Task: estimate the ML-HSE06 + spin-orbit coupling result for AlAs0.125Sb0.875/In0.5Al0.5As0.875Sb0.125 on InP(001) (remark: this method failed a lab check).
Answer: valence band step from In₀.₅Al₀.₅As₀.₈₇₅Sb₀.₁₂₅ to AlAs₀.₁₂₅Sb₀.₈₇₅ 0.45 eV

Q: What does ML-HSE06 + spin-orbit coupling give for GaAs0.75P0.25/InAs on GaAs(110) (remark: this method failed a lab check)?
A: The valence band step from InAs to GaAs₀.₇₅P₀.₂₅ is -0.52 eV.